Surrogate-model predictions

ML-estimated r²SCAN+rVV10 run on Pm-3m NbO(100) on Fd-3m Ge(100) (remark: this method failed a lab check: work of separation) finished: work of separation = 3.22 J/m²
ML-estimated r²SCAN+rVV10 run on Ti₄O₅(101) [I4/m]/Ag₃PS₄(010) [Pmn2₁] interface (remark: this method failed a lab check: work of separation) finished: work of separation = 2.93 J/m²
ML-estimated r²SCAN+rVV10 run on film of Al(111) on antifluorite-structured Na₂O(111) (remark: this method failed a lab check: a work of adhesion's change between two substrates) finished: work of separation = 0.39 J/m²
ML-estimated r²SCAN+rVV10 run on B₆O(0001) [R-3m]/SrAl₄O₇(100) [C2/c] interface finished: work of separation = 1.58 J/m²
ML-estimated r²SCAN+rVV10 run on NaF(100) [Fm-3m]/CuRhO₂(10-14) [R-3m] interface finished: work of separation = 0.34 J/m²
ML-estimated r²SCAN+rVV10 run on SrNbO₃(010) [Pnma]/OsP₂(101) [Pnnm] interface (remark: this method failed a lab check: work of separation) finished: work of separation = 2.23 J/m²
ML-estimated r²SCAN+rVV10 run on film of La(001) on fluorite-structured SrF₂(110) (remark: this method failed a lab check: a work of adhesion's change between two substrates) finished: work of separation = 0.72 J/m²
ML-estimated r²SCAN+rVV10 run on InSe(0001) [P-6m2]/YVO₄(100) [I4₁/amd] interface finished: work of separation = 0.28 J/m²
ML-estimated r²SCAN+rVV10 run on GdSb(100) [Fm-3m]/ThS₂(100) [Pnma] interface (remark: this method failed a lab check: work of separation) finished: work of separation = 1.26 J/m²
ML-estimated r²SCAN+rVV10 run on Si(110) [Fd-3m]/PbTe(100) [Fm-3m] interface finished: work of separation = 1.07 J/m²
ML-estimated r²SCAN+rVV10 run on ScPd₃(100) [Pm-3m]/LaCu₂(10-11) [P6/mmm] interface finished: work of separation = 3.12 J/m²
ML-estimated r²SCAN+rVV10 run on TaC(100) [Fm-3m]/LaSn₃(110) [Pm-3m] interface finished: work of separation = 1.27 J/m²
ML-estimated r²SCAN+rVV10 run on Fm-3m YH2(111) on R-3m RbLaS2(0001) (remark: this method failed a lab check: work of separation) finished: work of separation = 0.14 J/m²
ML-estimated r²SCAN+rVV10 run on R-3m Y2C(10-14) on Pnma SrIn2O4(001) (remark: this method failed a lab check: work of separation) finished: work of separation = 1.78 J/m²
ML-estimated r²SCAN+rVV10 run on film of Hf(0001) on C40-structured VSi₂(0001) (remark: this method has passed no lab check, and failed one on pairs that react) finished: work of separation = 4.41 J/m²
ML-estimated r²SCAN+rVV10 run on Fm-3m Co(100) on Fd-3m LaPt2(111) finished: work of separation = 3.08 J/m²
ML-estimated r²SCAN+rVV10 run on CdSe(100) [F-43m]/BaMg₂P₂(10-11) [P-3m1] interface finished: work of separation = 0.95 J/m²
ML-estimated r²SCAN+rVV10 run on LaMg₂(100) [Fd-3m]/TiSi(001) [Pnma] interface finished: work of separation = 2.27 J/m²
ML-estimated r²SCAN+rVV10 run on YGe(001) [Cmcm]/BaAu₂P₄(001) [Fddd] interface (remark: this method failed a lab check: work of separation) finished: work of separation = 1.85 J/m²
ML-estimated r²SCAN+rVV10 run on MgO(100) [Fm-3m]/CsPbF₃(100) [Pm-3m] interface finished: work of separation = 0.52 J/m²
ML-estimated r²SCAN+rVV10 run on film of Au(111) on orthorhombic perovskite-structured LaGaO₃(100) (remark: this method failed a lab check: a work of adhesion's change between two substrates) finished: work of separation = 0.83 J/m²
ML-estimated r²SCAN+rVV10 run on Ni₃Sn₄(001) [C2/m]/PdCoO₂(01-15) [R-3m] interface finished: work of separation = 2.42 J/m²
ML-estimated r²SCAN+rVV10 run on W₅Si₃(100) [I4/mcm]/RbCaF₃(100) [Pm-3m] interface (remark: this method failed a lab check: work of separation) finished: work of separation = 0.83 J/m²
ML-estimated r²SCAN+rVV10 run on Ir₃Ge₇(100) [Im-3m]/CuSe₂(101) [Pnnm] interface finished: work of separation = 1.32 J/m²
ML-estimated r²SCAN+rVV10 run on Rb₂PbCl₆(111) [Fm-3m]/BaSiF₆(11-20) [R-3m] interface finished: work of separation = 0.32 J/m²
ML-estimated r²SCAN+rVV10 run on PtSb(10-11) [P6₃/mmc]/Pd₁₃Te₃(100) [Fd-3m] interface finished: work of separation = 2.59 J/m²
ML-estimated r²SCAN+rVV10 run on P63/mmc PdTe(0001) on Fd-3m YRh2(100) finished: work of separation = 3.29 J/m²
ML-estimated r²SCAN+rVV10 run on RbI(100) [Fm-3m]/ZrO₂(100) [P4₂/nmc] interface finished: work of separation = 0.63 J/m²
ML-estimated r²SCAN+rVV10 run on FeNi₃(100) [Pm-3m]/PdHg(111) [P4/mmm] interface finished: work of separation = 3.04 J/m²
ML-estimated r²SCAN+rVV10 run on LuPd(110) [Pm-3m]/CdSe(110) [F-43m] interface (remark: this method failed a lab check: work of separation) finished: work of separation = 1.67 J/m²
ML-estimated r²SCAN+rVV10 run on film of Sn(100) on Ga₂O₃(0001) (corundum type) (remark: this method failed a lab check: a work of adhesion's change between two substrates) finished: work of separation = 0.8 J/m²
ML-estimated r²SCAN+rVV10 run on MgAu(110) [Pm-3m]/Nb₃S₄(10-10) [P6₃/m] interface finished: work of separation = 1.64 J/m²